Estimates, from a fitted model

Columns: ML-estimated formation energy [eV atom⁻¹]; ML-estimated Debye temperature Θ_D [K]; ML-estimated melting point [K]; ML-estimated linear thermal expansivity [ppm/°C]; ML-estimated thermal conductivity [W/(cm K)]
Ca2H4SO7: -2.0 407 933 19 0.0175
Ti5Pt3 (P63/mcm): -0.78 263 1957 11 0.062
Au2O: -0.01 99.1 1071 2.4 0.0376
Nb3C2: -0.67 565 2993 6.9 0.321
RbH2ClO: -1.5 208 550 34 0.0101
Pr4Au2O9: -2.6 327 1892 10 0.0268
CuI2: -0.23 134 649 23 0.0148
MgSi2O5 (Cmcm): -3.1 810 1609 7.5 0.062
Ho4P3: -1.5 289 2311 10 0.084
TlCu3Se2: -0.22 161 933 26 0.0054
Mg5Ge3 (P63/mcm): -0.29 409 1228 17 0.0319
NaCl3: -1.1 192 362 42 0.0105
GeBi4S7: -0.34 205 999 14 0.0072
MoZr2O6: -3.1 572 2250 6.6 0.057
AlAu3F12: -1.7 203 547 22 0.0168
NdZn4: -0.37 298 1211 16 0.192
Si3Nb: -0.45 683 1965 9 0.266
RhOF: -1.3 395 1410 9 0.111
CaCu: -0.10 238 847 24 0.89
In2Ge3Se6: -0.41 191 884 14 0.0091
NaSr2MnO6 (P21/c): -2.2 395 1372 19 0.0215
NdGa3Fe: -0.52 312 1284 14 0.101
Ba1.724H2.447Br0.1Cl0.9: -1.3 241 1088 21 0.0178
KCaO2: -2.2 442 1577 18 0.052